Estimates, from a fitted model

Reminder to self: ML-estimated highest Raman-active frequency of Ru$_{0.87}$Fe$_{0.13}$O$_{1.9434}$ = 826 cm^-1.